{"formula": "MgAlSb", "sg": "Pnma, orthorhombic", "xc": "ML-r2SCAN+rVV10", "dip reflectivity R_dip [%]": 58.0}